Surrogate-model predictions

| Crystal | Theory | Remark | Work of separation [J/m²] |
|---|---|---|---|
| Im-3m Ir3Ge7(110) on R-3m RbLaS2(0001) | surrogate r2SCAN+rVV10 | this method failed a lab check: work of separation | 0.3 |
| Pnma Sb$_2$S$_3$ (101) covered by Cmcm Pd$_3$Te$_2$ (010) | surrogate r2SCAN+rVV10 | this method failed a lab check: work of separation | 0.8 |
| Fd$\bar{3}$m Gd$_2$Ti$_2$O$_7$ (100) covered by Fm$\bar{3}$m TaC (100) | surrogate r2SCAN+rVV10 | this method failed a lab check: work of separation | 1.4 |
| P$\bar{3}$1m Ta$_2$N (0001) covered by P6$_3$/mmc Os (0001) | surrogate r2SCAN+rVV10 | - | 6.4 |
| Ba(110) on ZrO2(100) (polar orthorhombic hafnia structure) | surrogate r2SCAN+rVV10 | this method failed a lab check: a work of adhesion's change between two substrates | 1.4 |
| Y (0001)–Re-terminated rhenium diboride-structured ReB$_2$ (0001) interface | surrogate r2SCAN+rVV10 | this method has passed no lab check, and failed one on pairs that react | 3.5 |
| R-3 Pd20Te7(01-12) on I41/amd YSi2(001) | surrogate r2SCAN+rVV10 | - | 3 |
| I4/mmm Na3PaF8(110) on F-43m LiAlGe(110) | surrogate r2SCAN+rVV10 | - | 0.9 |
| Pm$\bar{3}$m SrMg (100) covered by P6$_4$22 TaSi$_2$ (0001) | surrogate r2SCAN+rVV10 | - | 2 |
| Pm-3m ZrRu(110) on Pnma NiGe(001) | surrogate r2SCAN+rVV10 | - | 3.5 |
| Pnnm Ti2Se(100) on I41/a CaWO4(101) | surrogate r2SCAN+rVV10 | this method failed a lab check: work of separation | 1 |
| P6/mmm TaB$_2$ (0001) covered by P6$_3$/mmc VP (10$\bar{1}$0) | surrogate r2SCAN+rVV10 | - | 3.9 |
| Fm$\bar{3}$m Ir (110) covered by Fm$\bar{3}$m TaC (100) | surrogate r2SCAN+rVV10 | - | 3.9 |
| P$\bar{3}$m1 SrMg$_2$N$_2$ (0001) covered by Cmcm ScSi (010) | surrogate r2SCAN+rVV10 | this method failed a lab check: work of separation | 1.3 |
| Pnma YScO$_3$ (100) covered by P$\bar{4}$3m Cu$_3$VS$_4$ (110) | surrogate r2SCAN+rVV10 | - | 1.1 |
| I4$_1$/a CaZnF$_4$ (101) covered by P2$_1$/c Ba$_2$TiO$_4$ (001) | surrogate r2SCAN+rVV10 | - | 1 |
| I4/mmm MoSi2(101) on Cmcm CaSO4(100) | surrogate r2SCAN+rVV10 | this method failed a lab check: work of separation | 0.4 |
| R$\bar{3}$m NiCl$_2$ (0001) covered by I4/mmm Tb$_2$O$_2$Te (101) | surrogate r2SCAN+rVV10 | - | 0.5 |
| F$\bar{4}$3m ZnTe (110) covered by P4$_2$/ncm AuBr (001) | surrogate r2SCAN+rVV10 | - | 0.2 |
| Pnma Ni$_2$Ge (100) covered by Fm$\bar{3}$m ZrN (100) | surrogate r2SCAN+rVV10 | - | 2.6 |
| F$\bar{4}$3m YPtSb (110) covered by Pm$\bar{3}$m AuZn (100) | surrogate r2SCAN+rVV10 | this method failed a lab check: work of separation | 2.1 |
| P6$_3$/mmc Hf (10$\bar{1}$1) covered by P6$_3$/mmc Zn (0001) | surrogate r2SCAN+rVV10 | - | 2.9 |
| Os (0001)–rock salt-structured NbN (001) interface | surrogate r2SCAN+rVV10 | this method has passed no lab check, and failed one on pairs that react | 3.8 |
| Pm-3m MgPd(110) on Fd-3m LaMg2(111) | surrogate r2SCAN+rVV10 | - | 2.1 |